ML estimates (not first-principles results)

At the ML-r2SCAN+rVV10 level, defect chalcopyrite ZnIn₂Se₄(100) on a tetragonal ZnGa₂Se₄(100) substrate (remark: this method failed a lab check) shows a work of separation (WoS) of 1.2 J/m^2.
At the ML-r2SCAN+rVV10 level, BeZnSi2As4 [I-42m] shows a shear modulus of elasticity of 56 GPa.